* HfO₂ with a BiHf metal gate: ML-r²SCAN (remark: a learned potential made the glass; this method failed a lab check) effective work function (EWF) 3.56 eV
* SiO₂ with an Al₃Ru metal gate: ML-r²SCAN (remark: a learned potential made the glass; this method failed a lab check) effective work function (EWF) 3.92 eV
* HfO₂ with a Sc₃Pt metal gate: ML-r²SCAN (remark: a learned potential made the glass; this method failed a lab check) effective work function (EWF) 3.34 eV
* ZrO₂ with a crystalline Os₃Cr metal gate, interfacial oxygen 4.5 nm⁻²: ML-r²SCAN (remark: a learned potential made the glass; this method failed a lab check) effective work function (EWF) 4.76 eV
* HfO₂ with a crystalline Au₃Ta metal gate, interfacial oxygen 2 nm⁻²: ML-r²SCAN (remark: a learned potential made the glass; this method failed a lab check) effective work function (EWF) 4.66 eV
* SiO₂ with a SbSr metal gate: ML-r²SCAN (remark: a learned potential made the glass; this method failed a lab check) effective work function (EWF) 3.14 eV
* HfO₂ with a HfLa metal gate: ML-r²SCAN (remark: a learned potential made the glass; this method failed a lab check) effective work function (EWF) 3.30 eV
* HfO₂ with an AuMo metal gate, interfacial oxygen 7 nm⁻²: ML-r²SCAN (remark: a learned potential made the glass; this method failed a lab check) effective work function (EWF) 5.20 eV
* crystalline NbRu on amorphous Al2O3 with 7 O/nm² between them: ML-r²SCAN (remark: a learned potential made the glass; this method failed a lab check) effective work function (EWF) 4.69 eV
* Al₂O₃ with a TlRu metal gate: ML-r²SCAN (remark: a learned potential made the glass; this method failed a lab check) effective work function (EWF) 3.91 eV
* HfO₂ with a Ta₃Sn metal gate: ML-r²SCAN (remark: a learned potential made the glass; this method failed a lab check) effective work function (EWF) 4.02 eV
* HfO₂ with an Y₃Si metal gate: ML-r²SCAN (remark: a learned potential made the glass; this method failed a lab check) effective work function (EWF) 3.27 eV
* ZrO₂ with an In₃Co metal gate: ML-r²SCAN (remark: a learned potential made the glass; this method failed a lab check) effective work function (EWF) 4.03 eV
* Al₂O₃ with a Mg₃Sn metal gate: ML-r²SCAN (remark: a learned potential made the glass; this method failed a lab check) effective work function (EWF) 3.35 eV
* Ta3Cr on amorphous HfSiO4: ML-r²SCAN (remark: a learned potential made the glass; this method failed a lab check) effective work function (EWF) 4.13 eV
* RhTl on amorphous ZrO2: ML-r²SCAN (remark: a learned potential made the glass; this method failed a lab check) effective work function (EWF) 4.10 eV
* crystalline Mn3Ba on amorphous ZrO2: ML-r²SCAN (remark: a learned potential made the glass; this method failed a lab check) effective work function (EWF) 3.54 eV
* ZrO₂ with a LuTa metal gate, interfacial oxygen 4.5 nm⁻²: ML-r²SCAN (remark: a learned potential made the glass; this method failed a lab check) effective work function (EWF) 3.50 eV
* HfSiO₄ with a crystalline MoAlC₂ metal gate: ML-r²SCAN (remark: a learned potential made the glass; this method failed a lab check) effective work function (EWF) 4.07 eV
* HfO₂ with a largely disordered Al₃Ir metal gate: ML-r²SCAN (remark: a learned potential made the glass; this method failed a lab check) effective work function (EWF) 3.49 eV
* Al₂O₃ with a NbTa metal gate, interfacial oxygen 4.5 nm⁻²: ML-r²SCAN (remark: a learned potential made the glass; this method failed a lab check) effective work function (EWF) 4.11 eV
* Al₂O₃ with a crystalline Mg₃Sr metal gate: ML-r²SCAN (remark: a learned potential made the glass; this method failed a lab check) effective work function (EWF) 3.22 eV
* HfSiO₄ with a PbSn metal gate: ML-r²SCAN (remark: a learned potential made the glass; this method failed a lab check) effective work function (EWF) 4.33 eV